Estimates for ideal, clean interfaces

* ThNi$_{2}$ (0001) (P6/mmm)/La (0001) (P6$_{3}$/mmc) interface: surrogate r²SCAN+rVV10 W$_{sep}$ 3.35 J m-2
* P-3m1 MgI2(0001) on P-421m BaSe3(101): surrogate r²SCAN+rVV10 W$_{sep}$ 0.22 J m-2
* CoSi$_{2}$ (111) (Fm$\bar{3}$m)/Ti (0001) (P6$_{3}$/mmc) interface: surrogate r²SCAN+rVV10 W$_{sep}$ 4.41 J m-2
* Fm-3m Ir(111) on P63mc CdS(11-20): surrogate r²SCAN+rVV10 (remark: this method failed a lab check: work of separation) W$_{sep}$ 1.73 J m-2